Task: estimate the ML-DFT-r2SCAN result for Ni2TiZn (P4/mmm).
Answer: ε_2^inter(1.25 eV) 19.1

Task: estimate the ML-DFT-r2SCAN result for LaHo3UPt12Au2 (P31m).
Answer: unscreened Drude plasma energy 2.46 eV

Task: estimate the ML-r²SCAN+rVV10 shifted to the HSE06 gap result for Tl3PbI5 (P212121).
Answer: Abbe number (ν_d) 9.0

Q: What does ML-DFT-r2SCAN give for ScIn2Pt3Se6 (Pnma)?
A: The phonon cutoff frequency is 263 cm⁻¹.